Surrogate-model predictions

Q: What does ML-estimated r2SCAN+rVV10 give for magnesium diboride (10-10) on Mg2PN3 (100) (remark: this method failed a lab check: work of separation)?
A: The work of separation per unit area is 2.8 J/m².

Task: estimate the ML-estimated r2SCAN+rVV10 result for Pbcn Mo2C(010) on I-42d AgAlSe2(101) (remark: this method failed a lab check: work of separation).
Answer: work of separation per unit area 2.2 J/m²

Q: What does ML-estimated r2SCAN+rVV10 give for tantalum nitride (11-20) [P-6m2] on lead (100)?
A: The work of separation per unit area is 2 J/m².

Task: estimate the ML-estimated r2SCAN+rVV10 result for Fd-3m LuIr2(110) on Fm-3m Pd(110).
Answer: work of separation per unit area 4 J/m²

Task: estimate the ML-estimated r2SCAN+rVV10 result for R-3m Sb(01-15) on C2/c Nb2O5(001) (remark: this method failed a lab check: work of separation).
Answer: work of separation per unit area 0.3 J/m²

Q: What does ML-estimated r2SCAN+rVV10 give for HfRu (111) on potassium tetrachloropalladate(II) (111) (remark: this method failed a lab check: work of separation)?
A: The work of separation per unit area is 2.1 J/m².

Task: estimate the ML-estimated r2SCAN+rVV10 result for copper disulfide (110) on indium (101).
Answer: work of separation per unit area 1 J/m²

Task: estimate the ML-estimated r2SCAN+rVV10 result for P63/mmc C(0001) on P-3m1 Sm2O2S(0001) (remark: this method failed a lab check: work of separation).
Answer: work of separation per unit area 0.2 J/m²

Q: What does ML-estimated r2SCAN+rVV10 give for Ti4O5 (101) on AgScSe2 (10-10) (remark: this method failed a lab check: work of separation)?
A: The work of separation per unit area is 2.2 J/m².

Task: estimate the ML-estimated r2SCAN+rVV10 result for cobalt disilicide (110) on hafnium trisulfide (001) (remark: this method failed a lab check: work of separation).
Answer: work of separation per unit area 1.3 J/m²

Q: What does ML-estimated r2SCAN+rVV10 give for Pm-3m YZn(100) on P4/mmm NbIr(100)?
A: The work of separation per unit area is 4.3 J/m².

Task: estimate the ML-estimated r2SCAN+rVV10 result for ZrRh3 (111) on LaPt2 (111).
Answer: work of separation per unit area 3.9 J/m²

Task: estimate the ML-estimated r2SCAN+rVV10 result for lutetium (0001) on cubic copper(I) iodide (100) (remark: this method failed a lab check: work of separation).
Answer: work of separation per unit area 1.6 J/m²

Task: estimate the ML-estimated r2SCAN+rVV10 result for gallium phosphide (111)A on MgBe2N2 (0001).
Answer: work of separation per unit area 0.5 J/m²

Q: What does ML-estimated r2SCAN+rVV10 give for silica (100) [P4_12_12] on boron (11-20)?
A: The work of separation per unit area is 3 J/m².

Q: What does ML-estimated r2SCAN+rVV10 give for Ta3B2 (110) on ScNi2 (111)?
A: The work of separation per unit area is 4.7 J/m².